Calculated results with some random noise added

| formula | space group | system | functional | remark | result |
|---|---|---|---|---|---|
| bixbyite In2O3 | Ia-3, #206 | substitutional nitrogen on the oxygen site next to substitutional fluorine on the oxygen site | approximate hybrid DFT (HSE06) | - | transition level ε(+4/+3) measured from the VBM 0.63 eV |
| monoclinic HfO2 | - | substitutional niobium on the hafnium site next to substitutional calcium on the hafnium site | approximate hybrid DFT (HSE06) | the host may rearrange around Ca_Hf–Nb_Hf(+1) | transition level ε(+1/-1) measured from the VBM 0.86 eV |